amorphous In64Ga28Zn8 oxide | ML-r²SCAN+rVV10 (remark: a learned potential made the glass) | material density: 6.40 g/cm3